Formula	Space group	Case	Functional	Result
KCrO₂	P4/nmm	T = 300 K	ML-r²SCAN+U	phonon thermal conductivity of the isotopically pure crystal 12 W/m·K
K₂BiNbO₆	Pmc2₁	-	ML-r2SCAN	isotopically pure average lattice thermal conductivity at room temperature (r2SCAN, BTE) 2.6 W/m·K
BaPa₂O₆	P3̄1m	T = 300 K	ML-r2SCAN	phonon thermal conductivity of the isotopically pure crystal 4 W/m·K
NbPO₅	C222₁	T = 300 K	ML-r2SCAN	phonon thermal conductivity of the isotopically pure crystal 5 W/m·K
Au₂AgVSe₂S₂	C2/c	temperature: 300	ML-r2SCAN	isotopically pure average lattice thermal conductivity at room temperature (r2SCAN, BTE) 0.9 W/m·K
Y₃Au₃Bi₄	I4̄3d	T = 300 K	ML-r²SCAN+rVV10	phonon thermal conductivity of the isotopically pure crystal 1.3 W/m·K
SrMnAsF	P4/nmm	T = 300 K	ML-r2SCAN	phonon thermal conductivity of the isotopically pure crystal 7 W/m·K
BiSiS₃	P3̄1m	T = 300 K	ML-r²SCAN+rVV10	phonon thermal conductivity of the isotopically pure crystal 4 W/m·K
CsRbAuBr	R3m	T = 300 K	ML-r²SCAN+rVV10	phonon thermal conductivity of the isotopically pure crystal 0.6 W/m·K
Cs₃Tl₄Cu₇S₁₈	P4/mmm	temperature: 300	ML-r²SCAN+rVV10	isotopically pure average lattice thermal conductivity at room temperature (r2SCAN, BTE) 0.4 W/m·K
Ca₉Cu₇SiS₁₄O₄₆	C2/c	T = 300 K	ML-r2SCAN	phonon thermal conductivity of the isotopically pure crystal 1.4 W/m·K
Ca₃MgIrO₆	C2/c	T = 300 K	ML-r2SCAN	phonon thermal conductivity of the isotopically pure crystal 3 W/m·K
TmCuW2O8	P2	at 300 K	ML-r2SCAN	phonon thermal conductivity of the isotopically pure crystal 2.0 W/m·K
Sr₃AlN₃	Pnma	temperature: 300	ML-r2SCAN	isotopically pure average lattice thermal conductivity at room temperature (r2SCAN, BTE) 3.0 W/m·K
MgPa2TlCd4O11	P21	at 300 K	ML-r2SCAN	phonon thermal conductivity of the isotopically pure crystal 1.6 W/m·K
HgCr2S4	Fd-3m	at 300 K	ML-r2SCAN	phonon thermal conductivity of the isotopically pure crystal 6 W/m·K
ordered Ba₁.₅Sr₀.₅Sc₂O₅	I4cm	-	ML-r2SCAN	isotopically pure average lattice thermal conductivity at room temperature (r2SCAN, BTE) 2.3 W/m·K
Sr₃WO₆	R3̄	T = 300 K	ML-r2SCAN	phonon thermal conductivity of the isotopically pure crystal 6 W/m·K
ordered CaSiAs₁.₅P₀.₅	C2	T = 300 K	ML-r2SCAN	phonon thermal conductivity of the isotopically pure crystal 1.2 W/m·K
Ba₃Sr₂UCdO₉	P2₁/c	T = 300 K	ML-r2SCAN	phonon thermal conductivity of the isotopically pure crystal 1.5 W/m·K
In₈W₇Se₁₄S₈	R3	-	ML-r²SCAN+rVV10	isotopically pure average lattice thermal conductivity at room temperature (r2SCAN, BTE) 7 W/m·K
Rb₃Ba₂Pu₂Se₂O₁₂	R3̄	T = 300 K	ML-r²SCAN+U	phonon thermal conductivity of the isotopically pure crystal 1.2 W/m·K
LiCa2InSb4	Pc	temperature: 300	ML-r2SCAN	isotopically pure average lattice thermal conductivity at room temperature (r2SCAN, BTE) 1.1 W/m·K
Mg₃TeSe₂	Cc	T = 300 K	ML-r²SCAN+rVV10	phonon thermal conductivity of the isotopically pure crystal 10 W/m·K